film of Ni3Ge(111) on Ru(0001) by ML-r2SCAN+rVV10 (remark: this method failed a lab check) -> work of interfacial separation 4.78 J/m^2
Sr2Ga2O5(010) surface (space group Pbca) by an ML model of the study of adsorption in HSE06+D4 (starting from r2SCAN's structures) -> ΔE_F* (HSE06+D4) 0.17 eV